Estimates, from a fitted model

# ML-estimated band gap [eV]; ML-estimated thermal conductivity [W m⁻¹ K⁻¹]
Ga2Pt0.8Pd0.2GeS6 is 2.04, 2.9
BaRb2Se11O2 is 2.03, 0.54
Na0.28K0.72AsSe2 [Cc] is 1.89, 0.78
LiMgP0.9V0.1O4 is 4.39, 3.7
BiInTeS2 is 0.92, 0.63
Ba2Sc0.05InSe5Sb0.95 is 1.95, 0.55
EuBiW1.2Mo0.8O9 is 3.30, 2.0
TlIn2LiSe4 [I-42d] is 1.91, 0.77
AlPr2P3 is 1.02, 2.0
Li2Ga2Ge0.85Si0.15S6 is 3.67, 2.5
HgEuSiS4 is 2.47, 1.1
NaScS2O8 is 6.02, 3.1
CsKSn2Se8 is 1.88, 0.60
barium yttrium oxide is 5.22, 2.6
NaTl0.05Li0.95S is 3.47, 2.7
CsEuC2O6 is 3.37, 2.7
PAgI1.7Cl0.3O8 is 3.00, 0.75
H8SeC4Br2O5 is 3.82, 1.6
Rb5GeSb3 is 0.86, 0.66
Ni2.86Sc0.14O4 is 1.26, 6.5
In4ZnSb4Te is 0.48, 3.4
CuTi0.57Fe1.43S4 is 0.23, 2.1
HfCs4S4 is 3.50, 0.60
Na16Sb2ON8 is 1.72, 2.4